Calculated results with some random noise added

compound, space group, system, functional, remark, result
zinc-blende SiGe, -, "first-neighbour pair formed by an extra F atom between lattice sites and the Ge monovacancy, an ordered alloy", approximate HSE06, v_Ge–F_i(+1) can rearrange into a lower defect; v_Ge–F_i can rearrange into a lower defect; v_Ge(0) can rearrange into a lower defect; F_i(+1) can rearrange into a lower defect; F_i can rearrange into a lower defect, binding energy of the +1 complex 2.09 eV
germanium, -, In on Ge's site next to Si on Ge's site, approximate HSE06, -, binding energy (positive if they attract) (Fermi level at the conduction band's bottom) -0.26 eV
zinc-blende GaP, -, O on P's site, approximate HSE06, -, E(+1/0) − E_VBM 1.54 eV
In2O3, Ia-3, "migration of interstitial Ca, bixbyite, charge +2", approximate HSE06, -, hopping barrier for long-range diffusion (in all three dimensions) 1.06 eV
ferroelectric orthorhombic HfO2, -, single H interstitial and one C atom in place of a host O atom on neighbouring sites, approximate HSE06, C_O–H_i(+5) may not be converged; the host may rearrange around C_O(+4), association energy for C_O(+4) + H_i(+1) → C_O–H_i(+5) 0.19 eV
monoclinic ZrO2, P21/c, complex of a vacancy left by a missing O atom and a single Si atom replacing Zr at nearest-neighbour separation, approximate HSE06, -, "-1/-2 level, VBM-referenced 5.71 eV"
cubic diamond (C), -, Sn substituting for C paired with a vacant C site, approximate HSE06, -, association energy for Sn_C(0) + v_C(+1) → Sn_C–v_C(+1) 9.47 eV
zinc-blende AlAs, -, C on As's site next to Si on Al's site, approximate HSE06, -, binding energy in the neutral charge state 2.87 eV
ZnTe, -, "Ca on interstitial sites in charge state +2, zinc-blende", approximate r2SCAN, -, migration barrier (in all three dimensions) 1.16 eV
cubic Y2O3, Ia-3, Si on Y's site next to Zr on Y's site, approximate HSE06, -, binding energy for Si_Y(-1) + Zr_Y(-1) → Si_Y–Zr_Y(-2) -0.15 eV
BAs, F-43m, "0 state of mobile interstitial Pd, zinc-blende", approximate r2SCAN, -, kinetic barrier to long-range diffusion (in all three dimensions) 0.87 eV
alpha-quartz SiO2, P3221, C_Si-Ge_Si pair, approximate HSE06, -, energy gain upon C_Si(+1) + Ge_Si(0) → C_Si–Ge_Si(+1) -0.16 eV
wurtzite BeO, -, complex of a vacant oxygen site and a H_i interstitial, approximate HSE06, -, binding energy (positive if they attract) (v_O(0) + H_i(-1) → v_O–H_i(-1)) 0.97 eV
zinc-blende GaAs, -, B at a site normally held by Ga as a nearest neighbour of an extra H atom between lattice sites, approximate HSE06, -, binding energy of the +1 complex -0.03 eV
rhombohedral YOF, -, C interstitial carrying total charge +4, approximate r2SCAN, "In r2SCAN a form with the displaced host atom further from the guest, or the host further rearranged, lies up to 0.2 eV below the lowest compact form; In r2SCAN the search met a form with two or more host atoms on other elements' sites, 1.8 eV under the path's top", rate-limiting migration barrier (within the (0 0 1) plane) 1.67 eV
θ-Al2O3, -, Hf occupying one Al site and Ga substituting for Al side by side, approximate HSE06, -, transition level above valence band (+1/-1) 5.5 eV